Estimated by a model fitted to DFT

With estimated r2SCAN+rVV10, we obtain for Pm-3m NiAl(111) on I4/mmm Sr4P2O(001) (remark: this method failed a lab check: work of separation) an ideal work of separation (W_sep) of 1.8 J/m2. With estimated r2SCAN+rVV10, we obtain for the Ni2B(211) [I4/mcm]/Co2Si(100) [Pnma] interface an ideal work of separation (W_sep) of 5.21 J/m2.